Surrogate-model predictions

1. film of fcc Cu(100) on cubic MgSe(100): estimated r2SCAN+rVV10 (remark: this method failed a lab check: work of separation) W_sep 1.1 J/m²